a-Zr23.1Ca15.4O61.5 by ML-r²SCAN+rVV10 (remark: a learned potential made the glass) => material density 4.50 g cm⁻³